All results below come from a machine-learned surrogate that estimates what the named method would give; none is a calculation or measurement. Some random noise has been added.

Question: For a single Pt interstitial bound to a vacancy decorated with four In on adjacent substitutional sites in Ge (remark: all defects neutral), what is the binding energy of the added interstitial in estimated HSE06? Answer: 1.6 eV.
Checked the estimated HSE06 binding energy for neutral defects (energy cost of separating the pair) for zinc at an interstitial site adjacent to tungsten on a lattice site in diamond cubic silicon (Fd3̄m) and got 1.7 eV.
The estimated HSE06 result for the E_b (neutral defects, > 0 is attractive) of the complex formed by Si-site Cu and the Nb interstitial in zinc-blende Si0.5Ge0.5 (atomically ordered alloy) is 2.0 eV.
Turning to substitutional Cd complexed with substitutional Se in Ge, the estimated HSE06 pairing energy for neutral pair from neutral constituents (> 0 is attractive) amounts to 2.4 eV.
The estimated HSE06 functional places the binding energy (positive if they attract) (between neutral defects) for the complex formed by oxygen at an interstitial site and molybdenum at an interstitial site (O$_{\mathrm{i}}$–Mo$_{\mathrm{i}}$) in diamond-cubic germanium at 0.4 eV.
Going by estimated HSE06, the association energy (neutral pair from neutral constituents, positive = bound) for Ta on Si's site next to interstitial Cu in diamond cubic Si (Fd-3m) should be 2.7 eV.
Based on estimated HSE06, the overall cluster binding energy (all species neutral, positive when more stable than the fully separated parts) for a monovacancy with three S and one Be substituted in its first shell in Si-I is estimated at 9.68 eV.
Applied to the vacancy-dopant cluster Se2AlV in Si (remark: all defects neutral), estimated HSE06 gives the cumulative binding energy as 6.65 eV.
For the Zn_i–Cu_Ge center in zinc blende SiGe (ordered mixed crystal), the pairing energy (neutral pair from neutral constituents, positive means attraction) expected from estimated HSE06 is 1.8 eV.
The value we adopt for the estimated HSE06 complex binding energy for neutral pair from neutral constituents (isolated defects minus complex) of Au on Ge's site next to interstitial Mo in diamond-cubic Ge (Fd-3m) is about 1.9 eV.
Within the estimated HSE06 approximation, the binding energy of the complex (neutral pair from neutral constituents, positive if bound) for Zn on Si's site next to interstitial Cl in diamond cubic Si (Fd-3m) takes the value 1.68 eV.
Question: For Ga on a lattice site complexed with vanadium on a lattice site in Ge, what is the binding energy of the complex (neutral pair from neutral constituents, positive = bound) in estimated HSE06? Answer: 0.87 eV.
What does estimated HSE06 give for the capture energy (drop in energy on adding one neutral interstitial to the neutral cluster) of the complex formed when an extra B atom between lattice sites joins a monovacancy with one Se substituted in its first shell in α-Ge? 4.1 eV.
Method: estimated HSE06; property: cumulative binding energy; structure: a vacant site bordered by three B and one As in substitutional positions in diamond-cubic Ge (Fd-3m) (remark: all defects neutral); value: 2.12 eV.
Estimated HSE06 binding energy (positive if they attract) (between neutral defects) for Fe at an interstitial site complexed with substitutional Sn in diamond-cubic Ge (Fd-3m, no. 227): about 0.8 eV.
If you need the interstitial detachment energy (cost of moving the added interstitial far from the cluster, all species neutral) for diamond-cubic Ge (Fd-3m) containing the Cl_i defect attached to a single ZnV defect, estimated HSE06 gives 3.3 eV.
In this work, the cumulative binding energy for the Sb3InV cluster in diamond-cubic germanium (Fd-3m) (remark: all defects neutral) at the estimated HSE06 level is 5.40 eV.
For a defect pair of substitutional Be and substitutional Pd in diamond cubic Si (Fd-3m), the estimated HSE06 binding energy (positive if they attract) (between neutral defects) is 0.7 eV.
